Estimates for ideal, clean interfaces

Calculations on P4/mmm NbIr(101) on Pm-3m Ni3Ge(111) with ML-predicted r2SCAN+rVV10 yield a work of separation of 4.3 J/m².